# Estimates from a network trained on simulations for known or invented materials (not simulated directly)

* Hf₂PdAs (space group P2₁/m): ML-r²SCAN elastic constant C66 77.1 GPa